Surrogate-model predictions for known or invented materials.

[ML-DFT (r2SCAN)] La6Sn2ON [Fm-3m]: plasma frequency = 4.07 eV
[ML-DFT (r2SCAN)] PdSn [P63/mmc], neutral Pd monovacancy, Pd-rich: E_f = 1.46 eV
[ML-r2SCANh] Li2CaSnGeTe4 [Cm]: clamped-ion dielectric permittivity ε(∞) = 11.6
[ML-HSE06+SOC] SiGe (Ge content 9.375%)/SiGe (Ge content 53.125%) interface, coherently strained to (001)-oriented Si0.25Ge0.75 (remark: this method failed a lab check): VBO (first layer − the second layer) = -0.21 eV